formula; space group; functional; real part of the dielectric function at 633 nm
As2CdCuIn; P2/m; ML-r2SCAN meta-GGA; 15.5
InLa2Pd2; I4cm; ML-r2SCAN meta-GGA; -2.8